crystal, functional, remark, result
"Al0.3125In0.6875As/In0.125Al0.5625Ga0.3125As0.4375Sb0.5625 heterojunction, pseudomorphic on GaSb(001)", ML-HSE06 + spin-orbit coupling, this method failed a lab check, VBM of In0.6875Al0.3125As relative to In0.125Al0.5625Ga0.3125As0.4375Sb0.5625 -0.27 eV
"Ge0.15625Si0.84375/Si0.46875Ge0.46875Sn0.0625 heterojunction, pseudomorphic on GaAs(001)", ML-HSE06 + spin-orbit coupling, this method failed a lab check, VBM of Si0.84375Ge0.15625 relative to Si0.46875Ge0.46875Sn0.0625 -0.22 eV
"Hg0.375Zn0.625S0.625Se0.375/Zn0.875Cd0.125S0.25Se0.75 heterojunction, pseudomorphic on GaP(001)", ML-HSE06 + spin-orbit coupling, this method failed a lab check, VBM of Hg0.375Zn0.625S0.625Se0.375 relative to Zn0.875Cd0.125S0.25Se0.75 0.02 eV
"Ga0.125In0.875As/InP0.6875As0.3125 heterojunction, pseudomorphic on GaSb(001)", ML-HSE06 + spin-orbit coupling, this method failed a lab check, VBM of In0.875Ga0.125As relative to InAs0.3125P0.6875 0.18 eV
In0.1875Al0.5Ga0.3125P/In0.625Ga0.375As on AlP(110), ML-HSE06 + spin-orbit coupling, this method failed a lab check, VBM of In0.1875Al0.5Ga0.3125P relative to In0.625Ga0.375As -1.18 eV
"In0.25Ga0.75As0.75P0.25/Al0.25In0.75P heterojunction, pseudomorphic on GaAs(001)", ML-HSE06 + spin-orbit coupling, this method failed a lab check, VBM of In0.25Ga0.75As0.75P0.25 relative to In0.75Al0.25P 0.48 eV
"Ga0.375In0.625As/Al0.125Ga0.875As0.1875Sb0.8125 heterojunction, pseudomorphic on GaAs(001)", ML-HSE06 + spin-orbit coupling, this method failed a lab check, VBM of In0.625Ga0.375As relative to Al0.125Ga0.875As0.1875Sb0.8125 -0.69 eV
"Sn0.125Ge0.875/Cd0.375Mg0.625S0.25Se0.375Te0.375 heterojunction, pseudomorphic on GaAs(110)", ML-HSE06 + spin-orbit coupling, this method failed a lab check, VBM of Ge0.875Sn0.125 relative to Cd0.375Mg0.625S0.25Se0.375Te0.375 1.39 eV
"Si/Si0.625Ge0.25Sn0.125 heterojunction, pseudomorphic on Si0.375Ge0.625(001)", ML-HSE06 + spin-orbit coupling, this method failed a lab check, VBM of Si relative to Si0.625Ge0.25Sn0.125 -0.37 eV
"Cd0.5625Zn0.4375Se/Al0.9375In0.0625As heterojunction, pseudomorphic on InP(001)", ML-HSE06 + spin-orbit coupling, this method failed a lab check, VBM of Zn0.4375Cd0.5625Se relative to In0.0625Al0.9375As -0.55 eV
"In0.0625Ga0.9375As0.1875P0.8125/AlP0.6875As0.3125 heterojunction, pseudomorphic on GaAs(001)", ML-HSE06 + spin-orbit coupling, this method failed a lab check, VBM of In0.0625Ga0.9375As0.1875P0.8125 relative to AlAs0.3125P0.6875 0.54 eV
"Ga0.125In0.875As/In0.8125Al0.0625Ga0.125As heterojunction, pseudomorphic on GaSb(110)", ML-HSE06 + spin-orbit coupling, this method failed a lab check, VBM of In0.875Ga0.125As relative to In0.8125Al0.0625Ga0.125As 0.02 eV
"Al0.3125Ga0.6875P0.5Sb0.5/In0.9375Al0.0625As0.75P0.25 heterojunction, pseudomorphic on InP(001)", ML-HSE06 + spin-orbit coupling, this method failed a lab check, VBM of Al0.3125Ga0.6875P0.5Sb0.5 relative to In0.9375Al0.0625As0.75P0.25 0.20 eV
"Sn0.125Si0.875/ZnSe heterojunction, pseudomorphic on Si0.125Ge0.875(001)", ML-HSE06 + spin-orbit coupling, this method failed a lab check, VBM of Si0.875Sn0.125 relative to ZnSe 1.00 eV
"Ge0.90625Si0.09375/Ge0.25Si0.75 heterojunction, pseudomorphic on Si0.25Ge0.75(110)", ML-HSE06 + spin-orbit coupling, this method failed a lab check, VBM of Si0.09375Ge0.90625 relative to Si0.75Ge0.25 0.47 eV
Si0.71875Ge0.25Sn0.03125/Si0.3125Ge0.6875 on Si0.5Ge0.5(001), ML-HSE06 + spin-orbit coupling, this method failed a lab check, VBM of Si0.71875Ge0.25Sn0.03125 relative to Si0.3125Ge0.6875 -0.31 eV